Formula	Symmetry	System	Theory	Remark	Result
RuIr2La9	R-3m	(01-18) surface	an ML model of the study of adsorption in HSE06 (starting from r²SCAN's structures)	-	energy of adsorption of CH3 from the Heyd–Scuseria–Ernzerhof (HSE06) functional 0.1 eV
crystalline WIrN2 on amorphous ZrO2 with 4.5 O/nm² between them	-	-	ML-r2SCAN	a learned potential made the glass	W_sep (unrelaxed) 3.7 J/m^2
Rb3UTe4	P2/c	(010) surface	ML-r²SCAN+rVV10	-	ionization energy 3.8 eV
trigonal Rb2CaCe2Hg2SeO9	P-3c1	-	ML-r2SCAN	-	hole effective mass mp* 3 mₑ